Estimates from a network trained on simulations for real and hypothetical materials (not first-principles results):

compound & symmetry & method & result \\
\hline
SnNiLiO4 & Imma & ML-r2SCAN+U shifted to the HSE06 gap & predicted onset above band gap 0.322 eV \\
Pd7HfAs2 & I4/mmm & ML-r²SCAN & reflectance (650 nm) 56.8 % \\
Sr8MgV3O16 & C2/m & ML-r2SCAN+U & largest atomic moment 0.68 μB \\
ZnSr2O3 & Cmc2_1 & ML-r²SCAN & largest thickness coupling k2 7.85 % \\